Estimates for ideal, clean interfaces

Crystal; Functional; Remark; Work of separation [J/m²]
C2/c Nb2O5(100) on R-3 NaBiO3(0001); estimated r2SCAN+rVV10; -; 0.38
P42/mnm RuO2(100) on P63/mmc Ti2GaC(10-10); estimated r2SCAN+rVV10; -; 2.77
Al(111)/ZrN(110); estimated r2SCAN+rVV10; this method has passed no lab check, and failed one on pairs that react; 2.98
Mo3B2(100) [P4/mbm] grown on NdZn(111) [Pm-3m]; estimated r2SCAN+rVV10; -; 3.56
Pd(100) [Fm-3m] grown on AgCuS(110) [Cmcm]; estimated r2SCAN+rVV10; this method failed a lab check: work of separation; 2.51
ScPt(110) [Pm-3m] grown on AlAs(110) [F-43m]; estimated r2SCAN+rVV10; this method failed a lab check: work of separation; 1.85
AlF3(10-14) [R-3c] grown on BeTe(110) [F-43m]; estimated r2SCAN+rVV10; -; 0.76
Th(110) [Fm-3m] grown on CrSb(0001) [P6_3/mmc]; estimated r2SCAN+rVV10; -; 2.56
AgMg(110) on WO2(111) (tugarinovite structure); estimated r2SCAN+rVV10; this method has passed no lab check, and failed one on pairs that react; 1.49
Cd(0001) [P6_3/mmc] grown on ThIr5(11-21) [P6/mmm]; estimated r2SCAN+rVV10; -; 2.75
Nb4AlC3(0001) [P6_3/mmc] grown on MnPd(101) [P4/mmm]; estimated r2SCAN+rVV10; -; 3.77
Sr(001)/LiAlO2(100); estimated r2SCAN+rVV10; this method failed a lab check: a work of adhesion's change between two substrates; 0.36
LaSn3(111) [Pm-3m] grown on PtS(100) [P4_2/mmc]; estimated r2SCAN+rVV10; this method failed a lab check: work of separation; 2.19
Cr2AlC(0001) [P6_3/mmc] grown on Mg2V2O7(001) [P-1]; estimated r2SCAN+rVV10; this method failed a lab check: work of separation; 1.93
I-42d CuInSe2(110) on P42/nmc Zn3P2(100); estimated r2SCAN+rVV10; -; 1.24
Pm-3m HfRu(111) on P4/mmm MnPt(001); estimated r2SCAN+rVV10; -; 4.15
Fm-3m Cu(110) on P4/mbm V3B2(201); estimated r2SCAN+rVV10; -; 3.8
GaSe(0001) [P-6m2] grown on BaF2(111) [Fm-3m]; estimated r2SCAN+rVV10; -; 0.23
La(0001) [P6_3/mmc] grown on Ba3SnO(100) [Pm-3m]; estimated r2SCAN+rVV10; -; 1.37
Fe(110)/Nb2C(01−12); estimated r2SCAN+rVV10; this method has passed no lab check, and failed one on pairs that react; 3.74
Cr3C(011) [Pnma] grown on Cu(100) [Fm-3m]; estimated r2SCAN+rVV10; -; 3.82
MoTe2(0001) [P6_3/mmc] grown on NbO2(100) [I4_1/a]; estimated r2SCAN+rVV10; -; 0.26
Ca3PN(110) [Pm-3m] grown on GaN(100) [F-43m]; estimated r2SCAN+rVV10; -; 2.8
TiN(001)/diamond-type C(110); estimated r2SCAN+rVV10; this method failed its lab check; 2.77